Rough figures, taken from calculations and perturbed at random.

Note that the approximate r2SCAN+rVV10 with HSE06 band edges conduction band step from the substrate to the film for the BaCu2S2(101)/NaYS2(0001) heterointerface is about 1.0 eV.
Property: conduction band step from the substrate to the film; system: the ScCl3(0001)/ZnO(0001)A heterointerface; approximate r2SCAN+rVV10 with HSE06 band edges value: about 1.94 eV.
The predicted conduction band step from the substrate to the film for I-4 ZnAl2Se4(100) on I4mm BaSrTi2O6(110) [perovskite (100)], using approximate r2SCAN+rVV10 with HSE06 band edges, is about -1.15 eV.
Our approximate r2SCAN+rVV10 with HSE06 band edges estimate of the conduction band step from the substrate to the film for the cubic GeTe(100)/HgCdTe2(001) [zincblende (100)] heterointerface is about 0.6 eV.
For the AlGaAs2(112) [zincblende (110)]/Ga7Te10(01-12) heterointerface, approximate r2SCAN+rVV10 with HSE06 band edges gives the conduction band step from the substrate to the film as 0.24 eV.
[approximate r2SCAN+rVV10 with HSE06 band edges] The conduction band step from the substrate to the film for the WS2(0001)/KI(100) heterointerface is about -2.40 eV.
The approximate r2SCAN+rVV10 with HSE06 band edges value of the conduction band step from the substrate to the film for the SnF4(001)/CuAlTe2(110) heterointerface is about -1.3 eV.
Estimated conduction band step from the substrate to the film for the ThOSe(001)/BP(100) heterointerface (approximate r2SCAN+rVV10 with HSE06 band edges): -1.42 eV.
Result for I4mm Pb2ZrTiO6(100) [perovskite (110)] on R3m BaTiO3(11-20), approximate r2SCAN+rVV10 with HSE06 band edges level, conduction band step from the substrate to the film: about 0.5 eV.
In this work, the conduction band step from the substrate to the film for Pnna BiTaO4(010) on I-42m Zr3GeO8(101) at the approximate r2SCAN+rVV10 with HSE06 band edges level is about -0.9 eV.
The approximate r2SCAN+rVV10 with HSE06 band edges result for the conduction band step from the substrate to the film of the CaMg2Sb2(0001)/BaS3(101) heterointerface is 0.6 eV.
If you need the conduction band step from the substrate to the film for Pmc21 ScAlN2(110) [wurtzite (10-10)] on F-43m BeTe(110), approximate r2SCAN+rVV10 with HSE06 band edges gives about -0.57 eV.
